README: all listed values are machine-learned estimates of what the stated method would give and should not be cited as calculations or measurements. Some random noise has been added.

The ML-HSE06 functional places the binding energy of the added interstitial for one Na atom in an interstitial position held at a vacancy with two Bi on neighbouring lattice sites in Ge (remark: all defects neutral) at 1.1 eV.
We consider the O_i defect at the interface between Ru (hcp) and Si(110) (remark: an idealized interface), for which the ML-r2SCAN segregation energy (energy change on moving the dopant from inside the semiconductor to its most stable interface site) is -0.62 eV.
What does ML-HSE06 give for the binding energy (energy released when two neutral defects form a neutral pair) of the Na interstitial captured by the C vacancy in 3C-SiC? about 3.3 eV.
Entry for one P atom in place of a host Si atom at the plane of contact between YSb and Si(111) (remark: an idealized interface): ML-r2SCAN minimum segregation energy (interface minus semiconductor interior, at the most favourable site) = -1.8 eV.
System: the 1NN complex of a vacant O site with an interstitial Zr atom in zircon, ZrSiO4; functional: ML-HSE06; binding energy (cost of moving the two defects far apart, all species neutral): about 2.74 eV.
Result for a pair of adjacent defects in monolayer WSe2 comprising substitutional Ti on the W site and Cr at a site normally held by W, ML-HSE06 level, pair binding energy (energy of the isolated neutral defects minus that of the neutral pair): about 0.8 eV.
The table lists the ML-r2SCAN segregation energy for the Sb-on-Ge substitution at the plane of contact between YC2 (relaxed from COD 1532420) and Ge(111) (remark: an idealized interface) as about -1.19 eV.
The predicted pair stabilization energy (energy saved by combining two neutral defects into a neutral complex) for silicon with Cl occupying one Si site sitting right next to substitutional Sn on the Si site, using ML-HSE06, is 0.60 eV.
Going by ML-HSE06, the defect-defect binding energy for an extra Li atom between lattice sites as a nearest neighbour of Mo on the Ge sublattice in quartz-type GeO2 (remark: all defects neutral) should be about 3.6 eV.
System: the 1NN complex of the Cu interstitial with a single Al interstitial in InP; functional: ML-HSE06; pair dissociation energy (energy needed to split the neutral pair into isolated neutral defects): about 0.34 eV.
